Machine-learning estimates, not calculations

- orthorhombic TlAgTe(001) with an orthorhombic TaNi3(100) overlayer: estimated r²SCAN+rVV10 (remark: this method failed a lab check: work of separation) work of separation 1.9 J/m^2
- orthorhombic Ir2Si(001) with a trigonal HfTe2(0001) overlayer: estimated r²SCAN+rVV10 work of separation 1 J/m^2
- tetragonal CoPt(101) with a hexagonal Dy(10-11) overlayer: estimated r²SCAN+rVV10 work of separation 3.9 J/m^2
- cubic PdAs2(100) with a rhombohedral Ni3Se2(01-12) overlayer: estimated r²SCAN+rVV10 work of separation 1.5 J/m^2
- Pm-3m TiRu(111) on P6/mmm NdGa2(0001): estimated r²SCAN+rVV10 work of separation 4.3 J/m^2
- orthorhombic PtF4(010) with a cubic ZrRh3(111) overlayer: estimated r²SCAN+rVV10 (remark: this method failed a lab check: work of separation) work of separation 4.2 J/m^2
- rhombohedral ZnPtF6(01-12) with a hexagonal MoP(0001) overlayer: estimated r²SCAN+rVV10 (remark: this method failed a lab check: work of separation) work of separation 3.4 J/m^2
- tetragonal BaTiO3(100) with a tetragonal AlInP2(001) [zincblende (100)] overlayer: estimated r²SCAN+rVV10 work of separation 1.2 J/m^2
- orthorhombic TlI(001) with a tetragonal Sn(110) overlayer: estimated r²SCAN+rVV10 (remark: this method failed a lab check: work of separation) work of separation 0.4 J/m^2
- cubic AuZn(110) with a cubic NdHg(111) overlayer: estimated r²SCAN+rVV10 work of separation 2 J/m^2
- orthorhombic BaCu2Se2(101) with a cubic InP(111)B overlayer: estimated r²SCAN+rVV10 work of separation 1.1 J/m^2
- cubic RuTe2(111) with a cubic YIr2(111) overlayer: estimated r²SCAN+rVV10 (remark: this method failed a lab check: work of separation) work of separation 2.9 J/m^2
- trigonal PtTe2(0001) with a hexagonal Nd(0001) overlayer: estimated r²SCAN+rVV10 work of separation 1.8 J/m^2
- cubic Tl2PtCl6(110) with a monoclinic TiS3(10-1) overlayer: estimated r²SCAN+rVV10 work of separation 0.3 J/m^2
- rhombohedral NaTmS2(0001) with a hexagonal La(0001) overlayer: estimated r²SCAN+rVV10 (remark: this method failed a lab check: work of separation) work of separation 1.3 J/m^2
- I4/mcm Ta2Ni(110) on Pm-3m Ni3Ge(111): estimated r²SCAN+rVV10 work of separation 5.3 J/m^2
- tetragonal Cr5B3(112) with a cubic Nb3Pt(111) overlayer: estimated r²SCAN+rVV10 work of separation 5.2 J/m^2
- Pm-3m LaSn3(110) on Pm-3m ZrRu(110): estimated r²SCAN+rVV10 work of separation 3 J/m^2
- I41/amd WB(001) on Pm-3m YPd3(110): estimated r²SCAN+rVV10 work of separation 3.4 J/m^2
- cubic YH2(111) with a rhombohedral Ti2O3(0001) overlayer: estimated r²SCAN+rVV10 work of separation 1.3 J/m^2
- orthorhombic CuSe2(101) with a tetragonal In(101) overlayer: estimated r²SCAN+rVV10 work of separation 0.9 J/m^2
- cubic K2PdCl6(111) with a hexagonal SrAg5(0001) overlayer: estimated r²SCAN+rVV10 (remark: this method failed a lab check: work of separation) work of separation 1.5 J/m^2
- cubic ScSe(100) with a hexagonal NiSb(10-10) overlayer: estimated r²SCAN+rVV10 work of separation 1.2 J/m^2
- tetragonal Nb5Te4(110) with a cubic SrPd2(111) overlayer: estimated r²SCAN+rVV10 work of separation 1.3 J/m^2
- cubic Nb3Te(110) with a cubic HoRh(100) overlayer: estimated r²SCAN+rVV10 work of separation 4.5 J/m^2
- cubic NiSi2(111) with an orthorhombic Ru5Si3(010) overlayer: estimated r²SCAN+rVV10 work of separation 3.5 J/m^2
- Fddd TiSi2(111) on Pm-3m ScPd3(100): estimated r²SCAN+rVV10 work of separation 3.6 J/m^2
- rhombohedral RbDyO2(0001) with a cubic HfRu(111) overlayer: estimated r²SCAN+rVV10 (remark: this method failed a lab check: work of separation) work of separation 0.4 J/m^2
- cubic TiRe(110) with a hexagonal V2AlC(0001) overlayer: estimated r²SCAN+rVV10 work of separation 6.1 J/m^2
- cubic Ir(100) with a trigonal IrGe4(0001) overlayer: estimated r²SCAN+rVV10 work of separation 4.2 J/m^2
- Pm-3m SrHg(110) on Pm-3m Ca3BiN(110): estimated r²SCAN+rVV10 (remark: this method failed a lab check: work of separation) work of separation 1 J/m^2
- tetragonal PrOCl(001) with a hexagonal CdS(10-10) overlayer: estimated r²SCAN+rVV10 work of separation 0.4 J/m^2